Rough figures, taken from calculations and perturbed at random.

With approximate r2SCAN with HSE06 band edges, the barrier height ΦBp for the Ta2AlC/InGaP2(110) contact (remark: this method failed its lab check) is 1.4 eV.
Estimated highest solute-jump saddle-point energy Esp for V_B-mediated Be_B diffusion in zinc blende boron nitride (-4 charge state) (remark: The guest and the vacancy have formal charges of one sign, so they may repel, and be kept together only by the definition) (approximate HSE): about 2.5 eV.
The approximate HSE result for the ε(+1/+2) − Ev of P on Ge's site next to Sb on Si's site in zinc-blende SiGe (F-43m, an ordered alloy) (remark: P_Ge–Sb_Si(+2) can rearrange into a lower defect) is about 0.58 eV.
If you need the lowest energy found at a separation of 3.56 Å relative to the nearest-neighbor pair (charge state 0) for the (N_O + Zr_Al) complex in α-aluminium oxide, approximate r²SCAN gives 0.39 eV.
Applied to interfacial Cl_i in Si0.5Ge0.5/Ge(001) (0.78×10¹⁴ atoms/cm²) (remark: the alloy is an ordered stand-in), approximate r²SCAN gives the interfacial segregation energy (Ge bulk reference) as -0.16 eV.
System: the (Sn_Si + H_i) complex in low quartz (silicon dioxide); functional: approximate HSE; Ec − ε(-1/0): 3.7 eV.
The binding energy for Al_Si^0 + Hf_Si^0 -> (Al_Si-Hf_Si)^0 (energy cost of separating the pair) obtained with approximate HSE for Al on Si's site next to Hf on Si's site in β-Si3N4 (P63/m) is 0.22 eV.
